To the reader: each result here is what a machine-learned model estimates the named functional would give, not a calculation or measurement. Some random noise has been added.

For Cr(110) on Si2N2O(010) (sinoite type) with O at an areal density of 8.1 nm^-2 between them (remark: not checked against measurements), the interfacial work of separation (both surfaces relaxed, impurity retained by the one that binds it more strongly) expected from surrogate r²SCAN is 1.7 J/m2.
For the relaxed work of separation (cost per unit area of detaching the film, with the impurity on the more favourable face) of W(110)/N-terminated TaN(11-21) (ε-TaN structure) with 6.4 atoms of Cl per square nanometre between film and substrate (remark: not checked against measurements), surrogate r²SCAN yields 0.15 J/m2.
Surrogate r²SCAN | an overlayer of TiN(001) on Ti-terminated Ti2AlC(0001) (211 MAX type) with 1.2e15 atoms/cm² of S at the buried interface (remark: not checked against measurements) | work of separation (relaxed separated slabs minus the joined interface, per unit area, with the impurity on its preferred side) | about 0.96 J/m2
In the surrogate r2SCAN+rVV10 description of the NiAl(110)/LaScO3(100) (orthorhombic perovskite type) stack with 10.9 atoms/nm² of P between the layers (remark: this method failed a lab check: a work of adhesion's change between two substrates), the impurity-modified work of separation is 0.9 J/m2.
Turning to a layer of Ni(111) on a substrate of Hf-terminated SrHfO3(010) (orthorhombic perovskite type) with 10.0 O atoms per square nanometre sandwiched between them (remark: this method failed a lab check: a work of adhesion's change between two substrates), the surrogate r2SCAN+rVV10 relaxed film-substrate work of separation amounts to 0.90 J/m2.
As for the AgMg(110)-on-Si-terminated Ti3SiC2(0001) (312 MAX type) interface carrying O impurities at 1.0e15 cm⁻² (remark: not checked against measurements), the relaxed work of separation (cost per unit area of detaching the film, with the impurity on the more favourable face) with surrogate r²SCAN comes out at 1.7 J/m2.
Property: separation energy per unit area (after relaxation, impurity kept on the side that minimizes the energy); system: Cu(111) deposited over 5.1 Cr atoms per square nanometre on In2O3(0001) (corundum structure) (remark: not checked against measurements); surrogate r²SCAN value: 1.96 J/m2.
The surrogate r2SCAN+rVV10 prediction for the relaxed work of separation (impurity left on the energetically preferred surface) of an interface holding 0.88 ML of N between Sn(100) and Hf-terminated SrHfO3(101) (orthorhombic perovskite type) (remark: this method failed a lab check: a work of adhesion's change between two substrates) is about 0.2 J/m2.
If you need the interfacial work of separation for the Ga(010)-on-MgF2(110) (rutile type) interface carrying 9.3 Al atoms per square nanometre (remark: not checked against measurements), surrogate r²SCAN gives 0.48 J/m2.
The short answer is that the surrogate r²SCAN work of separation (relaxed separated slabs minus the joined interface, per unit area, with the impurity on its preferred side) for Ag(111) in contact with Ta-terminated TaN(0001) (ε-TaN structure) across an interface containing an amount of F equivalent to 0.77 ML (remark: not checked against measurements) is about 0.2 J/m2.
The relaxed separation energy per unit area for the Al(001)-on-LaScO3(100) (orthorhombic perovskite type) interface carrying 9.8e14 atoms/cm² of O (remark: not checked against measurements), according to surrogate r²SCAN, is about 1.5 J/m2.
For the relaxed separation work (lower of the values for leaving the impurity on the film or on the substrate) for Ti(0001) on Al-terminated Ti2AlC(0001) (211 MAX type) with F at 10.6 atoms per nm² between them (remark: not checked against measurements), the surrogate r²SCAN value is about 0.18 J/m2.
Turning to W(110) deposited over 9.3 atoms of Cr per square nanometre on N-terminated TaN(11-21) (ε-TaN structure) (remark: not checked against measurements), the surrogate r²SCAN relaxed separation work amounts to about 4.5 J/m2.
Using surrogate r2SCAN+rVV10, we find that the work of separation after relaxation for the Zn(0001)/TiO2(110) (rutile structure) interface after the addition of 2/3 ML of S (remark: this method failed a lab check: a work of adhesion's change between two substrates) is 1.0 J/m2.
At the surrogate r²SCAN level, the separation energy per unit area (after relaxation, impurity kept on the side that minimizes the energy) for Au(111)/NaF(001) (rock salt type) with Mn at 0.80 monolayer coverage between film and substrate (remark: not checked against measurements) is 0.73 J/m2.
What does surrogate r2SCAN+rVV10 give for the relaxed work of separation (cost per unit area of detaching the film, with the impurity on the more favourable face) of Co(0001) on ZrO2(101) (tetragonal zirconia structure) with 8.8e14 B atoms per square centimetre between them (remark: this method failed a lab check: a work of adhesion's change between two substrates)? 1.70 J/m2.
If you need the relaxed separation work (lower of the values for leaving the impurity on the film or on the substrate) for the Cd(0001)/SnO(001) (litharge type) interface after the addition of 11.3 Mn atoms per square nanometre (remark: not checked against measurements), surrogate r²SCAN gives 1.0 J/m2.
As for the Ta(110)/HfO2(101) (tetragonal zirconia structure) stack with F at 13.4 atoms per nm² between the layers (remark: this method failed a lab check: a work of adhesion's change between two substrates), the relaxed interfacial work of separation with surrogate r2SCAN+rVV10 comes out at 0.6 J/m2.
